Approximate values from a learned model for real and hypothetical materials

formula & method & n-type barrier height [eV] \\
\hline
Pt(111)–AlPO$_{4}$(10$\bar{1}$2) interface & ML-r²SCAN+rVV10 with HSE06 band edges & 3.72 \\
TiN(001)–LiGaO$_{2}$(010) interface & ML-r²SCAN+rVV10 with HSE06 band edges & 0.76 \\
CuAu(101)–quartz-structured GeO$_{2}$(0001) interface & ML-r²SCAN+rVV10 with HSE06 band edges & 0.51 \\
W(110)–BiOCl(001) interface & ML-r²SCAN+rVV10 with HSE06 band edges & -0.11 \\
Cd(0001)–SrMoO$_{4}$(112) interface & ML-r²SCAN+rVV10 with HSE06 band edges & 0.90 \\
Os(0001)–AlF$_{3}$(11$\bar{2}$0) interface & ML-r²SCAN+rVV10 with HSE06 band edges & 2.42 \\
Ti(0001) on InTaO4(010) (wolframite structure) & ML-r²SCAN+rVV10 with HSE06 band edges & 1.13 \\
Zn(0001)–corundum-structured Ga$_{2}$O$_{3}$(01$\bar{1}$2) interface & ML-r²SCAN+rVV10 with HSE06 band edges & 0.91 \\
Fe(110)–Cu$_{2}$O(111) interface & ML-r²SCAN+rVV10 with HSE06 band edges & 0.90 \\
Tl(0001)–Li$_{2}$O(110) interface & ML-r²SCAN+rVV10 with HSE06 band edges & 3.53 \\
V(110)–CaSnO$_{3}$(001) interface & ML-r²SCAN+rVV10 with HSE06 band edges & 0.08 \\
Nb(110) on CaTiO3(001) (orthorhombic perovskite structure) & ML-r²SCAN+rVV10 with HSE06 band edges & -0.02 \\
Cu3Au(111) on YVO4(100) (zircon structure) & ML-r²SCAN+rVV10 with HSE06 band edges & 0.42 \\
Sb(0001) on Sn-ended SrSnO3(010) (orthorhombic perovskite structure) & ML-r²SCAN+rVV10 with HSE06 band edges & 1.05 \\
Zr(0001)–SnO$_{2}$(110) interface & ML-r²SCAN+rVV10 with HSE06 band edges & -0.45 \\
In(101)–PbO(001) interface & ML-r²SCAN+rVV10 with HSE06 band edges & 0.74 \\
Mo(110)–Pb-terminated PbTiO$_{3}$(100) interface & ML-r²SCAN+rVV10 with HSE06 band edges & 0.69 \\
Fe(110)–BaO(001) interface & ML-r²SCAN+rVV10 with HSE06 band edges & 0.68 \\
Ir(111)–BaO(110) interface & ML-r²SCAN+rVV10 with HSE06 band edges & 1.34 \\
Mo(110) on LiF(001) (rock salt structure) & ML-r²SCAN+rVV10 with HSE06 band edges & 5.89 \\
TiAl(101)–GaN(11$\bar{2}$0) interface & ML-r²SCAN+rVV10 with HSE06 band edges & 0.87 \\
TiAl(101) on C(111) (diamond structure) & ML-r²SCAN+rVV10 with HSE06 band edges & 3.94 \\
Tl(0001)–YAlO$_{3}$(010) interface & ML-r²SCAN+rVV10 with HSE06 band edges & 3.67 \\
Cr(110)–CaWO$_{4}$(112) interface & ML-r²SCAN+rVV10 with HSE06 band edges & 1.05 \\
Al(111)–Li$_{2}$O(110) interface & ML-r²SCAN+rVV10 with HSE06 band edges & 2.56 \\
V(110)–Nb$_{2}$O$_{5}$(110) interface & ML-r²SCAN+rVV10 with HSE06 band edges & 0.21 \\
Co(0001) on YTaO4(010) (M′-fergusonite structure) & ML-r²SCAN+rVV10 with HSE06 band edges & 1.20 \\
Rh(111)–MgSiN$_{2}$(100) interface & ML-r²SCAN+rVV10 with HSE06 band edges & 3.46 \\
La(111)–YPO$_{4}$(100) interface & ML-r²SCAN+rVV10 with HSE06 band edges & 2.47 \\
Ag(111)–CeO$_{2}$(111) interface & ML-r²SCAN+rVV10 with HSE06 band edges & 0.84 \\
Cu(111) on Zr-ended CaZrO3(010) (orthorhombic perovskite structure) & ML-r²SCAN+rVV10 with HSE06 band edges & 2.31 \\
Pt(001)–YF$_{3}$(001) interface & ML-r²SCAN+rVV10 with HSE06 band edges & 5.38 \\